Q: What does ML-r²SCAN give for Pd₄Sr₂GeSi₃ (Amm2)?
A: The intensity reflection coefficient at 633 nm is 66.8 %.

Q: What does ML-r²SCAN give for Rh3Zn2In4 (C2/m)?
A: The intensity reflection coefficient at 633 nm is 49.9 %.